1. a-B2O3–La2O3 (91 mol% B2O3, 9 mol% La2O3): ML-r2SCAN+rVV10 (remark: a learned potential made the glass) modulus of elasticity in tension 44 GPa
2. a-Si0.59B0.26Y0.15O0.7N0.73: ML-r2SCAN+rVV10 (remark: a learned potential made the glass) modulus of elasticity in tension 126 GPa
3. a-SiO2–BaO (78 mol% SiO2, 22 mol% BaO): ML-r2SCAN+rVV10 (remark: a learned potential made the glass) modulus of elasticity in tension 56 GPa
4. amorphous Sn56Ti27Mo17 oxide: ML-r2SCAN+rVV10 (remark: a learned potential made the glass) modulus of elasticity in tension 108 GPa
5. a-SiO2–La2O3–GeO2 (80.6 mol% SiO2, 7.5 mol% La2O3, 11.8 mol% GeO2): ML-r2SCAN+rVV10 (remark: a learned potential made the glass) modulus of elasticity in tension 63 GPa
6. amorphous La34Sb6Te60: ML-r2SCAN+rVV10 (remark: a learned potential made the glass) modulus of elasticity in tension 35 GPa
7. a-As9Te79Se12 (at.%): ML-r2SCAN+rVV10 (remark: a learned potential made the glass) modulus of elasticity in tension 18 GPa
8. a-HfO2–TiO2–La2O3 (47.8 mol% HfO2, 43.5 mol% TiO2, 8.7 mol% La2O3): ML-r2SCAN+rVV10 (remark: a learned potential made the glass) modulus of elasticity in tension 122 GPa
9. amorphous La39Nb34Mo27 oxide: ML-r2SCAN+rVV10 (remark: a learned potential made the glass) modulus of elasticity in tension 63 GPa
10. a-Nb52P38N10 (at.%): ML-DFT (r2SCAN) (remark: a learned potential made the glass; the modulus is about 15% above a fully relaxed glass's) modulus of elasticity in tension 176 GPa
11. amorphous Ir90Ta10: ML-DFT (r2SCAN) (remark: a learned potential made the glass; the modulus is about 15% above a fully relaxed glass's) modulus of elasticity in tension 187 GPa
12. a-Si0.65Al0.35O1.52N0.21: ML-r2SCAN+rVV10 (remark: a learned potential made the glass) modulus of elasticity in tension 103 GPa
13. a-Ge32Te23Se24S21 (at.%): ML-r2SCAN+rVV10 (remark: a learned potential made the glass) modulus of elasticity in tension 19 GPa
14. a-Nb8B87P5 (at.%): ML-DFT (r2SCAN) (remark: a learned potential made the glass; the modulus is about 15% above a fully relaxed glass's) modulus of elasticity in tension 242 GPa
15. a-As82Se18 (at.%): ML-r2SCAN+rVV10 (remark: a learned potential made the glass) modulus of elasticity in tension 24 GPa
16. amorphous In57Sn23W14Si6 oxide: ML-r2SCAN+rVV10 (remark: a learned potential made the glass) modulus of elasticity in tension 98 GPa
17. a-TiO2–In2O3–GeO2 (63.2 mol% TiO2, 14.9 mol% In2O3, 21.8 mol% GeO2): ML-r2SCAN+rVV10 (remark: a learned potential made the glass) modulus of elasticity in tension 107 GPa
18. a-B29C71 (at.%, 2.356 g/cm3): ML-r2SCAN+rVV10 (remark: a learned potential made the glass) modulus of elasticity in tension 303 GPa
19. a-Co10C63H27 (at.%, 2.399 g/cm3): ML-r2SCAN+rVV10 (remark: a learned potential made the glass) modulus of elasticity in tension 280 GPa
20. amorphous Sb22Si11Se67: ML-r2SCAN+rVV10 (remark: a learned potential made the glass) modulus of elasticity in tension 16 GPa
21. a-Si20Sb12Te68 (at.%): ML-r2SCAN+rVV10 (remark: a learned potential made the glass) modulus of elasticity in tension 18 GPa
22. amorphous Sb30Si70: ML-r2SCAN+rVV10 (remark: a learned potential made the glass) modulus of elasticity in tension 70 GPa
23. amorphous Al60Hf38Sr2 oxide: ML-r2SCAN+rVV10 (remark: a learned potential made the glass) modulus of elasticity in tension 151 GPa
24. a-SiO2–Nb2O5 (90.7 mol% SiO2, 9.3 mol% Nb2O5): ML-r2SCAN+rVV10 (remark: a learned potential made the glass) modulus of elasticity in tension 61 GPa
25. amorphous Ni29P35S22Cu14: ML-DFT (r2SCAN) (remark: a learned potential made the glass; the modulus is about 15% above a fully relaxed glass's) modulus of elasticity in tension 69 GPa
26. amorphous Hf87Zr8Nb5 oxide: ML-r2SCAN+rVV10 (remark: a learned potential made the glass) modulus of elasticity in tension 147 GPa
27. a-ZrO2–La2O3 (74.2 mol% ZrO2, 25.8 mol% La2O3): ML-r2SCAN+rVV10 (remark: a learned potential made the glass) modulus of elasticity in tension 108 GPa
28. a-Ge11As47Se42 (at.%): ML-r2SCAN+rVV10 (remark: a learned potential made the glass) modulus of elasticity in tension 19 GPa
29. a-MgO–SiO2 (55 mol% MgO, 45 mol% SiO2): ML-r2SCAN+rVV10 (remark: a learned potential made the glass) modulus of elasticity in tension 101 GPa
30. a-SnO2–In2O3–SrO–Ga2O3 (43.3 mol% SnO2, 15.3 mol% In2O3, 29.3 mol% SrO, 12.1 mol% Ga2O3): ML-r2SCAN+rVV10 (remark: a learned potential made the glass) modulus of elasticity in tension 95 GPa
31. a-SiO2–TiO2–La2O3 (58.4 mol% SiO2, 33.5 mol% TiO2, 8.1 mol% La2O3): ML-r2SCAN+rVV10 (remark: a learned potential made the glass) modulus of elasticity in tension 75 GPa
32. amorphous Si58Zr42 oxynitride with 31% N: ML-r2SCAN+rVV10 (remark: a learned potential made the glass) modulus of elasticity in tension 123 GPa